{"formula": "Sc2Pt/SiGe(001) Schottky junction", "xc": "ML-DFT (r2SCAN)", "interfacial energy [J/m2]": -0.1}